Rough figures, taken from calculations and perturbed at random

Within approximate HSE, Al_Hf-V_O in monoclinic hafnium dioxide is found to have a pairing energy for (Al_Hf–V_O)⁺¹ from Al_Hf⁻¹ + V_O⁺² (energy cost of separating the pair) of 1.36 eV.